Calculated results with some random noise added

GeO2 [P3121], Co migration by the interstitial mechanism, α-quartz, charge +2, unpaired electrons: 3 by approximate r2SCAN => migration barrier (along [0 0 1]) 0.35 eV
GaP, Pt hopping between interstitial positions, charge state 0 by approximate HSE06 => migration barrier (in all three dimensions) 0.72 eV
Ga2O3 [C2/m], Cl migration by the vacancy mechanism, β-phase, on O's site, paired with a vacancy of O, charge +1 by approximate r2SCAN => migration barrier (along [0 1 0]) 3.44 eV
polar orthorhombic HfO₂ [#29], diffusion of the Al_Hf-V_Hf complex, charge state -5 by approximate r2SCAN (remark: The guest and the vacancy have formal charges of one sign, so they may repel, and be kept together only by the definition) => migration barrier (along [0 0 1]) 2.07 eV
GaN, nearest-neighbor Li_Ga–In_Ga pair by approximate HSE06 => binding energy (positive if they attract) (Fermi level at the conduction band's bottom) 0.16 eV
4H-SiC [P63mc], Sc on Si's site next to Ti on Si's site by approximate HSE06 => binding energy (positive if they attract) (Sc_Si(0) + Ti_Si(0) → Sc_Si–Ti_Si(0)) -0.24 eV
cubic O₃Sc₂, N_O defect by approximate HSE06 => transition level above valence band (+4/+2) 1.48 eV
2H-MoS₂, nearest-neighbor Ta_Mo–C_S pair by approximate HSE06 => transition level above valence band (-1/-2) 1.25 eV
LiTaO3 [R3c], Be migration by the interstitial mechanism, rhombohedral, charge +2 by approximate HSE06 => migration barrier (within the (0 0 1) plane) 0.24 eV
Si, Zn hopping between interstitial positions, charge state +2 by approximate r2SCAN => migration barrier (in all three dimensions) 0.21 eV
rutile O₂Ti [#136], Li hopping between interstitial positions, charge state +1 by approximate r2SCAN (remark: The lowest form's or the saddle's largest moves, in the smaller cell and then in HSE06, add up to over 0.8 Å, so HSE06's value is less sure) => migration barrier (along [0 0 1]) 0.15 eV
O₄SiZr [#141], nearest-neighbor Hᵢ–F_O pair by approximate HSE06 => transition level below conduction band (0/-1) 0.41 eV